Predictions of a model fitted to DFT for materials that may not exist (not simulated directly)

BST 50/50 (Amm2)
functional: ML-r2SCANh
static dielectric constant: 36

amorphous SiO2–HfO2 dielectric stack whose bismuth oxide interlayer contains 3.6×10¹⁴ cations per square centimetre
functional: ML-r2SCAN
remark: a learned potential made the glass; this method failed a lab check; the HfO2 is largely crystalline
threshold voltage shift: -0.72 V

Sr3P2Se(010) surface (Pc)
functional: an ML model of the study of adsorption in HSE06+D4 (starting from r2SCAN's structures)
HSE06-D4 E_ad of O: -0.6 eV

Zn0.8125Cd0.1875S0.1875Se0.8125/Zn0.625Cd0.375S0.8125Se0.1875 heterojunction on a (110) GaAs substrate
functional: ML-HSE06 + SOC
remark: this method failed a lab check
conduction band offset ΔE_c (positive if lower in Zn0.8125Cd0.1875S0.1875Se0.8125): -0.1 eV